None of the values below was calculated or measured; each is a machine-learned estimate of what the named method would yield. Some random noise has been added.

Density functional theory with ML-estimated r2SCAN puts the work of separation for a layer of Al(001) on a substrate of TaSi2(0001) (C40 structure) with an amount of B equivalent to 0.42 ML sandwiched between them (remark: not checked against measurements) at 2.4 J/m².
When a single vanadium interstitial at the buried interface of TiPt3-covered Si(111) (remark: an idealized interface) is treated with ML-estimated r2SCAN, the interface segregation energy (lowest-energy interface site minus semiconductor bulk site) is -2.0 eV.
Within ML-estimated HSE06, the neutral complex binding energy for SiGe, ordered as zinc blende (the real alloy is random) with an interstitial Au atom sitting right next to interstitial Ta comes to 0.8 eV.
If ML-estimated r2SCAN is used for a single H interstitial sitting between the NbNi3 film and the Si(111) surface (remark: an idealized interface), the resulting interfacial segregation energy (energy at the preferred interface site, taking the semiconductor interior as zero) is -0.9 eV.
The table lists the ML-estimated r2SCAN minimum segregation energy (interface minus semiconductor interior, at the most favourable site) for an extra Ru atom between lattice sites at the interface of NiSi on Ge(001) (remark: an idealized interface) as -2.56 eV.
In the ML-estimated HSE06 description of an interstitial Pd atom captured by a vacancy on the In sublattice in bixbyite In2O3, the neutral complex binding energy is about 7.2 eV.
For a substitutional Ge atom at the interface between Ni3Ge and Si(001) (remark: an idealized interface), ML-estimated r2SCAN gives the minimum segregation energy (interface minus semiconductor interior, at the most favourable site) as -0.2 eV.
The relaxed work of separation (impurity left on the energetically preferred surface) for a layer of Nb(110) on a substrate of ζ-Fe2N-type Mo2C(111) with C at a coverage of 0.85 ML sandwiched between them (remark: this method has passed no lab check, and failed one on pairs that react), according to ML-estimated r2SCAN+rVV10, is 3.55 J/m².
Estimated defect-pair binding energy for an interstitial Cu atom and the O_Si substitutional defect in adjacent positions in the SiGe lattice (remark: all defects neutral) (ML-estimated HSE06): 1.9 eV.
